Surrogate-model predictions for materials that may not exist (not first-principles results)

compound, symmetry, case, method, remark, result
"a-Ni–Cu–Zr–Al (42 at.% Ni, 33 at.% Cu, 20 at.% Zr and 5 at.% Al)", -, -, ML-r2SCAN meta-GGA, a learned potential made the glass; the modulus is about 15% above a fully relaxed glass's, elastic modulus 106 GPa
"non-crystalline Ti–Se–S (23 at.% Ti, 69 at.% Se and 8 at.% S)", -, -, ML-r2SCAN meta-GGA, a learned potential made the glass, ε(0) 15.6
KLiSO4, P63, -, ML-HSE06 hybrid DFT, -, estimated VBM–CBM gap 7.39 eV
Bi4ZnS7, Amm2, -, ML-r2SCAN+rVV10, -, r2SCAN-BTE orientationally averaged lattice thermal conductivity at 300 K in the isotopically pure limit 1.10 W/(m·K)
film of Rh2Si on GaN (000-1), -, -, ML-r2SCAN meta-GGA, -, interfacial energy 1.81 J m⁻²
Be2Ge2AsP3, C2, O-for-P substitution (OP), ML-DD-RSH-CAM, further charges may be stable, (1-/0) level relative to the valence band maximum 0.87 eV
CeNi2Sn2, P4/nmm, -, ML-HSE06 hybrid DFT, -, estimated VBM–CBM gap 0.00 eV
LiEuGeO4, Pnma, -, ML-r2SCAN meta-GGA, -, estimated VBM–CBM gap 0.50 eV
amorphous AlErO3 on GaN, -, -, ML-r2SCAN with hybrid band edges, a learned potential made the glass; this method failed a lab check; 4f levels left out, ΔEc (insulator minus the semiconductor) 1.93 eV
(150) CaTaSiO4N surface, C2/c, -, ML-r2SCAN meta-GGA, -, E_surf 1.30 J m⁻²
Sc4AsTe3, I4/mmm, (001) surface, ML-r2SCAN+rVV10, -, work function 3.39 eV
film of CuGa2 on ZnS (110), -, -, ML-r2SCAN with HSE06 band edges, this method failed a lab check, ΦBn 1.38 eV
BaRhF6, R-3m, -, ML-r2SCAN meta-GGA, -, formation energy from the elements -2.76 eV atom⁻¹
C12H22CdSb4O14, P-1, -, ML-r2SCAN+rVV10, -, electron effective mass 3.4 m₀
La4Mg2Si9, Cmcm, -, "ML-r2SCAN, from the Fermi surface", -, mean free-carrier plasma frequency ωpl 2.68 eV
"In0.4375Ga0.5625As0.9375P0.0625/InGaP (31.25% In) heterostructure, (001) orientation, at the in-plane lattice constant of InP", -, -, ML-HSE06 + spin-orbit coupling, this method failed a lab check, conduction band offset of the second layer with respect to the first layer 0.48 eV
Ca3TiO5, Pnma, -, ML-HSE06 hybrid DFT, -, high-frequency dielectric constant 3.36
NiBaIn4, P4/mmm, -, ML-r2SCAN meta-GGA, -, ωp 4.68 eV
non-crystalline HfZrBiOx (Hf:Zr:Bi = 50:40:10), -, -, ML-r2SCAN+rVV10, a learned potential made the glass, ρ 7.86 g/cm³
(0001) Ni7Ta6O21 surface, P63mc, -, ML-RPBE, -, DFT (RPBE) adsorption energy for H* -0.58 eV
Y3Be12V2Cr9, F-43m, -, ML-r2SCAN meta-GGA, -, ωp 1.41 eV
SiGe3 channel with a Si0.8Mg0.2O1.8 dielectric, -, -, ML-r2SCAN with hybrid band edges, a learned potential made the glass; this method failed a lab check, ΔEc (insulator minus the semiconductor) 3.65 eV
TiAl(101) on Sr2TiO4(001) (K2NiF4 structure), -, -, ML-r2SCAN+rVV10 with HSE06 band edges, -, ΦBn -0.24 eV
Mg2ZnSeS2, Cmc21, Al-for-Zn substitution (AlZn), ML-HSE06 hybrid DFT, further charges may be stable, (1-/0) level relative to the valence band maximum 3.83 eV
"non-crystalline Ge–Te–Se (32 at.% Ge, 52 at.% Te and 16 at.% Se)", -, -, ML-r2SCAN+rVV10, a learned potential made the glass, ρ 5.14 g/cm³
Pd2CuTm3Ga3, P-62m, -, ML-r2SCAN meta-GGA, -, formation energy from the elements -0.83 eV atom⁻¹
CsTlIn2F10, Pmma, -, ML-r2SCAN meta-GGA, -, electron effective mass 0.68 m₀
"non-crystalline Ga–Ge–As–Te–S (11 at.% Ga, 27 at.% Ge, 25 at.% As, 6 at.% Te and 31 at.% S)", -, -, an ML model of a learned potential, -, ρ 4.16 g/cm³
film of Nb4N5 on InAlAs2 (001), -, -, ML-r2SCAN meta-GGA, -, interfacial energy 1.43 J m⁻²
(11-20) NdYAg2H4Cl4 surface, R3m, from the bulk band edges, ML-HSE06 hybrid DFT, 4f levels left out, ionisation energy 6.46 eV
non-crystalline SnGeSiAlOx (Sn:Ge:Si:Al = 48:25:19:8), -, -, ML-r2SCAN meta-GGA, a learned potential made the glass, ε(0) 10.0
NaZn2GaSe4, I-42m, -, ML-r2SCAN+rVV10, -, hole effective mass mh* 0.78 m₀